## ZrRh3(110)/Co3O4(100) interface
ML-r²SCAN+rVV10 with HSE06 band edges results
remark: this method failed a lab check
n-type Schottky barrier height: 1.41 eV

## orthorhombic Rb2NaLiS2 in Ibam
ML-DFT (r2SCAN) results
r2SCAN electronic dielectric constant: 3.40